formula, symmetry, system, theory, remark, result
In0.5Al0.0625Ga0.4375As0.75P0.25/Al0.0625Ga0.9375As on In0.9625Ga0.0375P(001), -, -, ML-HSE06 + SOC, this method failed a lab check, VBO (first layer relative to the second layer) -0.22 eV
C, P63/mmc, isolated Fe impurity, ML-r2SCAN+rVV10, -, ΔH_sol (elemental solute reference) 5.31 eV
Na2Se2O5, P21/m, -, ML-r2SCAN+U, -, shear elastic modulus 15.8 GPa
melt-quenched amorphous P0.48Si0.48La0.04O1.67N0.37, -, -, ML-r2SCAN with HSE06's shift, a learned potential made the glass; this method failed a lab check, estimated Tauc optical gap 5.90 eV
Bi3NbAl, P-6m2, -, "ML-r2SCAN, quasi-harmonic to first order", -, direction-averaged linear expansion coefficient α_L(300 K) computed with the r2SCAN functional 11.7 ×10⁻⁶ K⁻¹
CeO2, Fm-3m, "Zr substituting for Ce (Zr(Ce)), growth conditions most conducive to defect formation", ML-r2SCAN with HSE06 band edges, further charges may be stable, defect formation energy at mid-gap 0.53 eV
1L-PdS2 contacted by ZrSiSe, -, -, ML-r2SCAN+rVV10, -, unrelaxed separation energy per unit area 0.28 J/m²
Hf5IrSb2, I4/mcm, -, ML-r²SCAN, -, Drude plasma energy ħΩ_p 2.62 eV
ThCuNaTe3, Cmcm, -, ML-r2SCAN+rVV10, -, ΔE_f -1.07 eV atom⁻¹
SnZnCuAgTe4, I-4, H at an interstitial site (H(i)), ML-HSE06, further charges may be stable, trap level E_t − E_v (+1/0) 0.41 eV
Cu3Ag2O4, C2/m, -, ML-r2SCAN+U, -, shear elastic modulus 19.4 GPa
a-Zr63Si37, -, -, ML-r²SCAN, a learned potential made the glass, formation energy per atom (E_form) -0.60 eV atom⁻¹
melt-quenched amorphous Ta2O5-ZrO2-SiO2-Al2O3 (molar ratio 27.5:32.4:26.8:13.4), -, -, ML-r2SCAN+rVV10, a learned potential made the glass, E 97 GPa
ordered Ga0.75Sc0.25N, P-1, "(11-1) surface plane, from the bulk band edges", ML-HSE06, -, ionization potential 5.71 eV
Pd3K2Se4, P6222, -, ML-r²SCAN, -, r2SCAN-BTE orientationally averaged lattice thermal conductivity at 300 K in the isotopically pure limit 0.84 W/(m·K)
melt-quenched amorphous As51Se30Sb8Te7Ge4, -, -, ML-r2SCAN+D3, a learned potential made the glass, formation energy per atom (ΔE_f) 0.03 eV atom⁻¹
Co, P63/mmc, "neutral Co vacancy (Vac(Co)), in the cobalt-rich limit", ML-r²SCAN, -, formation enthalpy 1.69 eV
SnCrAsO6, P42nm, "neutral O vacancy defect (Vac(O)), in the oxygen-rich limit", ML-r2SCAN+U, -, formation enthalpy 4.13 eV
amorphous SiO2/HfO2 with an oxide layer of 50% Sc and 50% Eu, -, -, ML-r²SCAN, a learned potential made the glass; this method failed a lab check; the HfO2 is largely crystalline, ΔV_th -0.268 V
TiZr2Pb3O9, Cm, -, ML-r²SCAN, without LO-TO splitting, highest optical phonon frequency at Γ 767 cm-1
Li7AmO6, R3, -, ML-r²SCAN, -, ε_∞ (r2SCAN) 3.74
CuMg11La, C2/m, -, ML-r²SCAN, -, incompressibility 43.3 GPa
melt-quenched amorphous In2O3-SiO2-WO3-SnO2 (molar ratio 35.1:44.6:16.2:4.1), -, -, ML-r2SCAN+rVV10, a learned potential made the glass, formation energy per atom (E_form) -2.25 eV atom⁻¹
P2Se3, P-3m1, "(01-13) surface plane, from the bulk band edges", ML-r2SCAN+rVV10, -, ionization potential 5.04 eV
melt-quenched amorphous Se42Te30Ge28, -, -, ML-r²SCAN, a learned potential made the glass, DC dielectric constant 13.1
Lu(CH3ON)2(HCO2)3, C2, -, ML-r²SCAN, -, high-frequency relative permittivity 2.52
Ba9SnLa2Pb4, C2/m, (001) surface plane, ML-r2SCAN+rVV10, -, surface formation energy 0.48 J/m²
MgGeN2, I-42d, "(101) surface plane, from the bulk band edges", ML-r²SCAN, -, ionization potential 5.12 eV
C18H19BrO2, P21, -, ML-r2SCAN+rVV10, -, ΔE_f -0.11 eV atom⁻¹
In0.0625Al0.9375As0.0625P0.9375/GaAs heterostructure grown on GaAs(001), -, -, ML-HSE06 + SOC, this method failed a lab check, CBO (second layer relative to the first layer) 0.25 eV
amorphous W56Sn22Ga15Al7 oxide, -, -, ML-r2SCAN+rVV10, a learned potential made the glass, density 5.54 g/cc
Zn8Se7O, F-43m, -, ML-r²SCAN, -, direction-averaged coefficient of linear thermal expansion (CLTE) at 300 K 7.7 ×10⁻⁶ K⁻¹